Properties predicted by machine learning for possibly hypothetical materials (not simulated directly)

an ML model of a dielectric-dependent hybrid + spin-orbit coupling predicts that the LaGaO3/Sr0.5Pb0.5SnO3 heterojunction grown on SrHf0.25Ti0.75O3(001) (remark: this method failed a lab check) has a valence band offset Ev(LaGaO3) − Ev(Sr0.5Pb0.5SnO3) of -0.58 eV.

an ML model of a dielectric-dependent hybrid + spin-orbit coupling predicts that the β-Al0.75In0.5Ga0.75O3/β-Al1.25In0.25Ga0.5O3 heterojunction grown on β-Al0.5Ga1.5O3(001) (remark: this method failed a lab check) has a valence band offset Ev(β-Al0.75In0.5Ga0.75O3) − Ev(β-Al1.25In0.25Ga0.5O3) of 0.38 eV.

an ML model of a dielectric-dependent hybrid + spin-orbit coupling gives LaAl0.5Y0.5O3/K0.5Ag0.5NbO3 on SrZr0.5Ti0.5O3(001) (remark: this method failed a lab check) a valence band offset Ev(LaAl0.5Y0.5O3) − Ev(K0.5Ag0.5NbO3) of -0.51 eV.

an ML model of a dielectric-dependent hybrid + spin-orbit coupling predicts that the La0.5Y0.5ScO3/AgSbO3 heterojunction grown on PrScO3(001) (remark: this method failed a lab check) has a valence band offset Ev(La0.5Y0.5ScO3) − Ev(AgSbO3) of -0.78 eV.

an ML model of a dielectric-dependent hybrid + spin-orbit coupling predicts that Sr0.5Ca0.5Zr0.75Ti0.25O3/Ca0.5Pb0.5SnO3 on SrSnO3(001) (remark: this method failed a lab check) has a valence band offset Ev(Sr0.5Ca0.5Zr0.75Ti0.25O3) − Ev(Ca0.5Pb0.5SnO3) of -1.02 eV.

an ML model of a dielectric-dependent hybrid + spin-orbit coupling gives the Ba0.5Pb0.5Zr0.5Sn0.5O3/AgTaO3 heterojunction grown on KTaO3(001) (remark: this method failed a lab check) a valence band offset Ev(Ba0.5Pb0.5Zr0.5Sn0.5O3) − Ev(AgTaO3) of -0.16 eV.

an ML model of a dielectric-dependent hybrid + spin-orbit coupling predicts that the KNb0.75Sb0.25O3/K0.5Ag0.5Ta0.75Sb0.25O3 heterojunction grown on KTaO3(001) (remark: this method failed a lab check) has a valence band offset Ev(KNb0.75Sb0.25O3) − Ev(K0.5Ag0.5Ta0.75Sb0.25O3) of -0.12 eV.

an ML model of a dielectric-dependent hybrid + spin-orbit coupling predicts that the β-Al0.75In0.5Ga0.75O3/β-Al1.5In0.25Ga0.25O3 heterojunction grown on β-Ga2O3(001) (remark: this method failed a lab check) has a valence band offset Ev(β-Al0.75In0.5Ga0.75O3) − Ev(β-Al1.5In0.25Ga0.25O3) of 0.41 eV.

an ML model of a dielectric-dependent hybrid + spin-orbit coupling predicts that the SrGeO3/Sr0.5Pb0.5HfO3 heterojunction grown on LaAl0.75Ga0.25O3(001) (remark: this method failed a lab check) has a valence band offset Ev(SrGeO3) − Ev(Sr0.5Pb0.5HfO3) of -1.05 eV.

an ML model of a dielectric-dependent hybrid + spin-orbit coupling predicts that the KTa0.5Sb0.5O3/CaZrO3 heterojunction grown on KTaO3(001) (remark: this method failed a lab check) has a valence band offset Ev(KTa0.5Sb0.5O3) − Ev(CaZrO3) of -0.12 eV.

an ML model of a dielectric-dependent hybrid + spin-orbit coupling gives BiLuO3/YLuO3 on PbZr0.25Hf0.75O3(001) (remark: this method failed a lab check) a valence band offset Ev(BiLuO3) − Ev(YLuO3) of 0.56 eV.

an ML model of a dielectric-dependent hybrid + spin-orbit coupling gives LaGa0.75Sc0.25O3/CaHfO3 on LaGaO3(001) (remark: this method failed a lab check) a valence band offset Ev(LaGa0.75Sc0.25O3) − Ev(CaHfO3) of 0.33 eV.